ML estimates

With ML-r2SCAN+rVV10, we obtain for the Pd (111)/1L MoSi2N4 contact a rigid work of separation of 0.61 J/m².
Calculations on the CoSi2 (110)/1L GaSe contact with ML-r2SCAN+rVV10 yield a rigid work of separation of 0.42 J/m².
With ML-r2SCAN+rVV10, we obtain for the TaSe2/1L ZrSe2 contact a rigid work of separation of 0.26 J/m².
Calculations on the Sn (100)/1L h-BN contact with ML-r2SCAN+rVV10 yield a rigid work of separation of 0.30 J/m².
With ML-r2SCAN+rVV10, we obtain for the CuZn (110)/1L SnSe contact a rigid work of separation of 0.96 J/m².
With ML-r2SCAN+rVV10, we obtain for the TaN (110)/1L HfSe2 contact a rigid work of separation of 1.58 J/m².
With ML-r2SCAN+rVV10, we obtain for the Td-WTe2/1L WSi2N4 contact a rigid work of separation of 0.27 J/m².
With ML-r2SCAN+rVV10, we obtain for the Pb (111)/1L arsenene contact a rigid work of separation of 0.41 J/m².
With ML-r2SCAN+rVV10, we obtain for the Bi (01-12)/1L GaTe contact a rigid work of separation of 0.28 J/m².
Calculations on monolayer SnSe2 on Ru(0001) with ML-r2SCAN+rVV10 yield a rigid work of separation of 5.22 J/m².
Calculations on the CuZn (110)/1L MoSe2 contact with ML-r2SCAN+rVV10 yield a rigid work of separation of 0.67 J/m².
With ML-r2SCAN+rVV10, we obtain for the HfN (100)/1L WSi2N4 contact a rigid work of separation of 0.70 J/m².
Calculations on the Td-WTe2/1L SnS contact with ML-r2SCAN+rVV10 yield a rigid work of separation of 0.32 J/m².
Calculations on the Fe (110)/1L InSe contact with ML-r2SCAN+rVV10 yield a rigid work of separation of 2.31 J/m².
With ML-r2SCAN+rVV10, we obtain for the Nb2CS2/1L SnSe contact a rigid work of separation of 0.43 J/m².
Calculations on the Ag (110)/1L WSSe (S side down) contact with ML-r2SCAN+rVV10 yield a rigid work of separation of 0.73 J/m².